ML-DFT (r2SCAN) predicts that KInO$_{2}$ (R-3m, #166) has an enthalpy of formation of -1.8 eV atom⁻¹.

ML-DFT (r2SCAN) predicts that V$_{6}$MnRu (Pm-3, #200) has an enthalpy of formation of -0.2 eV atom⁻¹.

ML-r2SCAN+rVV10 gives Be$_{3}$ZnTe$_{3}$Se (P1, #1) an enthalpy of formation of -0.6 eV atom⁻¹.

ML-r2SCAN+U gives Ni$_{5}$V$_{2}$O$_{10}$ (P2$_{1}$/c, #14) an enthalpy of formation of -1.7 eV atom⁻¹.

ML-DFT (r2SCAN) gives HfMgCu (C2/m, #12) an enthalpy of formation of -0.1 eV atom⁻¹.

ML-DFT (r2SCAN) predicts that Li3Al10In5Ag2Se20 (Ima2) has an enthalpy of formation of -0.9 eV atom⁻¹.

ML-DFT (r2SCAN) gives Y$_{2}$ZrMoSi$_{2}$C (Cm, #8) an enthalpy of formation of -0.7 eV atom⁻¹.

ML-DFT (r2SCAN) predicts that MgGa$_{2}$SiO$_{6}$ (Aem2, #39) has an enthalpy of formation of -2.5 eV atom⁻¹.

ML-r2SCAN+rVV10 predicts that AlSbTe$_{3}$ (Pnma, #62) has an enthalpy of formation of -0.3 eV atom⁻¹.

ML-DFT (r2SCAN) gives SrBiVO5 (P1) an enthalpy of formation of -2.5 eV atom⁻¹.

ML-DFT (r2SCAN) gives V$_{4}$ZnGeC$_{2}$ (P-6m2, #187) an enthalpy of formation of -0.5 eV atom⁻¹.

ML-DFT (r2SCAN) gives type-II clathrate RbNa$_{2}$Ge$_{17}$ an enthalpy of formation of 0.0 eV atom⁻¹.

ML-r2SCAN+rVV10 gives VW$_{3}$Se$_{8}$ (P-6m2, #187) an enthalpy of formation of -0.7 eV atom⁻¹.

ML-rev-vdW-DF2 gives BaGa$_{2}$GeS$_{6}$ (P3, #143) an enthalpy of formation of -1.0 eV atom⁻¹.

ML-DFT (r2SCAN) predicts that Ca$_{3}$Si$_{5}$ (Fdd2, #43) has an enthalpy of formation of -0.4 eV atom⁻¹.

ML-hybrid DFT (HSE06) predicts that Al3SnCN3 (Pm) has an enthalpy of formation of -0.8 eV atom⁻¹.